Estimates for ideal, clean interfaces

Compound & Method & Remark & Work of separation [J/m²] \\
\hline
BaNb$_4$O$_6$(001)/TiO$_2$(100) [P4$_2$/mnm] & estimated r²SCAN+rVV10 & this method failed a lab check: work of separation & 1.2 \\